Q: What does an ML model of a learned potential give for melt-quenched amorphous Si0.76La0.18Al0.06O1.88?
A: The ρ is 2.98 g/cm³.